Estimates, from a fitted model

# ML-estimated volume per atom [Å³]; ML-estimated polycrystalline shear modulus [gigapascals]; ML-estimated incompressibility [GPa]
C$_{4}$Dy$_{3}$La (Immm): 17.79 54 100
Au$_{2}$CrF$_{7}$K$_{2}$O$_{2}$: 15.95 11.9 26
DyLaRuS$_{7}$Sr$_{2}$: 22.9 30.2 61
Hf3Ir5: 16.45 107 260
YBPIr3: 14.49 96 230
YC3O3: 13.09 23.9 71
Al5TlH7O2: 12.93 23.2 34
Pt$_{2}$Sr$_{2}$TaZn: 22.6 32.7 90
I$_{8}$Li$_{4}$Nd: 33.4 8.9 17
C$_{4}$CrSc$_{3}$: 11.47 115 180
Mn2.1Fe0.9Ge (P63/mmc): 12.89 65 90
Sm4GaSn3AsS15: 23.0 24.8 55
H$_{8}$C$_{5}$S$_{2}$Cs$_{2}$O$_{5}$F$_{6}$: 13.63 5.5 10
As$_{2}$BaMg$_{2}$: 26.9 35.9 45
F$_{6}$Ge$_{2}$N$_{4}$NbO$_{4}$: 15.49 11.5 14
La6CuTe2: 31.7 20.4 46
TiZnH7C6I2N: 14.92 6.7 12
Si6NiH4N2Br2: 17.51 17.9 25
Cu2Fe2H2OF10 (Cmce): 11.05 26.2 46
As$_{2}$H$_{2}$KNaO$_{7}$: 13.32 18.5 32
Au$_{3}$Rb$_{3}$Te$_{2}$: 34.5 8.7 18
C$_{12}$Co$_{5}$O$_{12}$: 15.52 17.4 33
RbH6AsSe2C2: 16.58 6.0 10
Ti2Si6H10O7: 12.88 13.3 18